Machine-learning estimates, not calculations

| Crystal | Functional | Remark | Result |
|---|---|---|---|
| 1T-PdTe2(0001) with a perovskite Ti3AlN(111) overlayer | ML-r²SCAN+rVV10 | - | work of separation per unit area 2.3 J/m2 |
| Sc(0001) bonded to rock salt-type TiN(001) | ML-r²SCAN+rVV10 | this method has passed no lab check, and failed one on pairs that react | interface separation energy 2.6 J/m2 |
| cubic AlSb(110) with a tetragonal ZrO2(100) overlayer | ML-r²SCAN+rVV10 | - | work of separation per unit area 1.2 J/m2 |
| P63/mmc Tl(0001) on Pm-3m CoGa(111) | ML-r²SCAN+rVV10 | - | work of separation per unit area 2.1 J/m2 |
| trigonal V6C5(0001) with a bcc Cs(110) overlayer | ML-r²SCAN+rVV10 | - | work of separation per unit area 1.1 J/m2 |
| PbFCl-type CaHBr(001) with an orthorhombic Na3AgO2(001) overlayer | ML-r²SCAN+rVV10 | - | work of separation per unit area 0.2 J/m2 |
| cubic ScS(100) with a cubic V3Ge(100) overlayer | ML-r²SCAN+rVV10 | - | work of separation per unit area 1.8 J/m2 |
| rhombohedral InGaZnO4(11-20) with a tetragonal PbTiO3(100) overlayer | ML-r²SCAN+rVV10 | - | work of separation per unit area 1.9 J/m2 |
| hexagonal BN(0001) with an orthorhombic Pd2B(101) overlayer | ML-r²SCAN+rVV10 | this method failed a lab check: work of separation | work of separation per unit area 0.4 J/m2 |
| I4/mmm Mn2Au(001) on Pnma NiSi(011) | ML-r²SCAN+rVV10 | - | work of separation per unit area 3.3 J/m2 |
| trigonal Ti2O(01-11) with a trigonal Ta2C(01-11) overlayer | ML-r²SCAN+rVV10 | - | work of separation per unit area 4.6 J/m2 |
| trigonal AgScSe2(10-10) with a trigonal SiTe2(0001) overlayer | ML-r²SCAN+rVV10 | this method failed a lab check: work of separation | work of separation per unit area 0.3 J/m2 |
| orthorhombic TlF(001) with a monoclinic Al2O3(100) overlayer | ML-r²SCAN+rVV10 | - | work of separation per unit area 0.8 J/m2 |
| cubic MgAu(100) with a hexagonal HfB2(11-20) overlayer | ML-r²SCAN+rVV10 | - | work of separation per unit area 2.8 J/m2 |
| orthorhombic LaScO3(100) with a cubic ZnGa2O4(110) overlayer | ML-r²SCAN+rVV10 | - | work of separation per unit area 2.7 J/m2 |
| tetragonal Co2B(110) with an orthorhombic PtSi(011) overlayer | ML-r²SCAN+rVV10 | - | work of separation per unit area 4.3 J/m2 |
| hexagonal YB2(11-20) with a fcc Pt(110) overlayer | ML-r²SCAN+rVV10 | - | work of separation per unit area 5.3 J/m2 |
| TiO2(112) (I41/amd) with a tetragonal TaAs(001) overlayer | ML-r²SCAN+rVV10 | this method failed a lab check: work of separation | work of separation per unit area 2.3 J/m2 |
| tetragonal Cu2HgGeS4(001) with a tetragonal InGaP2(001) [zincblende (100)] overlayer | ML-r²SCAN+rVV10 | - | work of separation per unit area 1.2 J/m2 |
| bcc Li(100) with a monoclinic NbSb2(10-1) overlayer | ML-r²SCAN+rVV10 | - | work of separation per unit area 1.9 J/m2 |
| tetragonal MnAl(001) with a hcp Lu(0001) overlayer | ML-r²SCAN+rVV10 | - | work of separation per unit area 3.3 J/m2 |
| monoclinic In2Ge2O7(010) with a hexagonal NdGa2(0001) overlayer | ML-r²SCAN+rVV10 | this method failed a lab check: work of separation | work of separation per unit area 3.1 J/m2 |
| trigonal La2O2S(01-11) with a tetragonal K2MgH4(001) overlayer | ML-r²SCAN+rVV10 | - | work of separation per unit area 0.4 J/m2 |
| C15 NdMg2(111) with a hexagonal Mg(10-11) overlayer | ML-r²SCAN+rVV10 | - | work of separation per unit area 1.6 J/m2 |